Rough figures, taken from calculations and perturbed at random.

Our approximate HSE estimate of the migration barrier (along [0 0 1]) for diffusion of interstitial Zn in α-quartz SiO2 (q=0) is about 0.1 eV.
In approximate r²SCAN, the upper bound on the migration barrier (in all three dimensions) associated with diffusion of interstitial Pd in zircon-type ZrSiO4 (q=+2) is 2.8 eV.
For the segregation energy (from the interior of Ge) of S substituting for Ge or Si at the Ge/Si(110) heterointerface (1.59×10¹⁴/cm²), approximate r²SCAN yields 0.01 eV.
With exchange and correlation described by approximate r²SCAN, the top of the highest hop in which the guest moves for Zn migration by the vacancy mechanism in Al2O3 (R-3c, corundum, on Al's site, paired with a vacancy of Al, charge -4) (remark: The guest and the vacancy have formal charges of one sign, so they may repel, and be kept together only by the definition) is 2.0 eV.
Question: For Sn in place of Ge or Si at the interface of Si0.5Ge0.5 on Si(001) (0.84×10¹⁴ per cm²) (remark: the alloy is an ordered stand-in), what is the segregation energy (from the interior of Si0.5Ge0.5) in approximate r²SCAN? Answer: about -0.05 eV.
Based on approximate r2SCAN with hybrid band edges, the electron barrier for amorphous Nb2O5 on monolayer WS2 (remark: a learned potential made the glass; this method failed its lab check) is estimated at -0.3 eV.
The approximate r²SCAN result for the migration barrier (in all three dimensions) of Mo migration by the vacancy mechanism in Co (P63/mmc, hcp, on Co's site, paired with a vacancy of Co) is about 0.7 eV.
The segregation energy at the deepest site for Hg in Al at 500 K, according to approximate r²SCAN, is -0.41 eV.
According to approximate HSE, the segregation energy (from the interior of GaAs) for the B-on-Al or B-on-Ga substitutional defect at the interface of Al0.5Ga0.5As on (001) GaAs (1.56×10¹⁴/cm²) equals about 0.00 eV.
[approximate r2SCAN+rVV10 with HSE06 band edges] The hole barrier from the lower sheet into the upper for PtSe2 on SnSe2 (remark: this method failed a lab check: barrier for holes) is -0.8 eV.
The table lists the approximate r²SCAN migration barrier (along [0 0 1]) for Mn migration by the interstitial mechanism in GeO2 (P42/mnm, rutile, charge +3, unpaired electrons: 4) as about 1.10 eV.
As for vacancy-assisted diffusion of substitutional Pt on W sites in W, the top of the highest hop in which the guest moves with approximate r²SCAN comes out at 1.18 eV.
When the (Y_Al + Ca_Al) complex in alpha-Al2O3 is treated with approximate r²SCAN, the binding energy (positive if they attract) (Ca_Al(-1) + Y_Al(0) → Ca_Al–Y_Al(-1)) is 0.0 eV.
Turning to the 2D heterostructure CaI2/SnSe2 (remark: this method failed a lab check: barrier for holes), the approximate r2SCAN+rVV10 with HSE06 band edges hole barrier from the lower sheet into the upper amounts to about 0.13 eV.
The short answer is that the approximate r²SCAN metastable transition level above valence band (+7/+6) for the (Ti_Al + C_O) complex in α-Al2O3 (remark: C_O–Ti_Al(+7) may not be converged; the host may rearrange around C_O–Ti_Al(+7)) is -0.45 eV.
Using approximate HSE, we find that the metastable transition level above valence band (+1/0) for F_O in α-Al2O3 is 7.56 eV.
The approximate PBE0 result for the binding energy (positive if they attract) (C_N(+1) + N_O(+1) → C_N–N_O(+2)) of the (N_O + C_N) complex in Si2N2O (Cmc21, #36) is about 1.00 eV.
The predicted valence offset (film less substrate) for the SrSnO3(010)/BaSrTi2O6(110) [perovskite (100)] heterojunction, using approximate r2SCAN+rVV10 with HSE06 band edges, is -0.12 eV.
